| formula | symmetry | system | theory | remark | result |
|---|---|---|---|---|---|
| MnEuAsF | #129 | - | ML-r²SCAN | without LO-TO splitting | highest-frequency Γ mode without LO–TO splitting 288 cm⁻¹ |
| ZrCrO4 | P2/c | - | ML-HSE06, on the structure from r²SCAN+U | - | ε$_{∞}$ 5.9 |
| Cr$_{2}$CuTeSe$_{3}$(10-14) surface | #166 | - | ML-r²SCAN | - | work function 5.3 eV |
| PbS (lead(II) sulfide) | #225 | As atom occupying a S lattice site (AsS) | ML-HSE06 | further charges may be stable | charge-state transition level (1+/0) referenced to the VBM 0.0 eV |
| NaRe2O6 | Fm-3m | (331) surface | ML-r²SCAN | - | r²SCAN ΔE$_{ads}$(O) 0.0 eV |
| Au$_{16}$Rh$_{3}$NiMg$_{8}$ | #31 | - | ML-r²SCAN | - | plasma frequency ω$_{p}$ 4.0 eV |
| F$_{18}$H$_{26}$ | #2 | - | ML-r²SCAN+rVV10 | - | estimated energy gap 7.6 eV |
| Cc Ga2Se3(010) on I41/amd HfSiO4(101) | - | - | ML-r²SCAN+rVV10 with HSE06 band edges | - | valence band offset of Ga$_{2}$Se$_{3}$ with respect to HfSiO$_{4}$ 2.6 eV |